Values estimated by a neural network for known or invented materials

We ran ML-r²SCAN+rVV10 with HSE06 band edges on Sb2Te2Se (0001) with a BAs (110) overlayer and found that its VBO (BAs − Sb2Te2Se) is -0.4 eV. When CuGa2 on BeTe(001) is calculated with ML-r²SCAN with HSE06 band edges (remark: this method failed a lab check), the Schottky barrier to the conduction band is 1.6 eV. We ran ML-r²SCANh on Fe6As4O15 (P-1) and found that its high-frequency dielectric constant ε∞ is 4.1. When MgPd (110) on top of CsPbCl3 (100) is calculated with ML-r²SCAN+rVV10 (remark: this method failed a lab check), the interfacial work of separation is 0.7 J/m2.